Machine-learning estimates, not calculations

We ran ML-r²SCAN+rVV10 on P63/mmc PtSn(10-10) on Fm-3m Na2S(110) (remark: this method failed a lab check: work of separation) and found that its work of separation is 0.8 J/m2.
When P63/mmc Re(0001) on Cmc21 Si2N2O(100) is calculated with ML-r²SCAN+rVV10 (remark: this method failed a lab check: work of separation), the work of separation is 3 J/m2.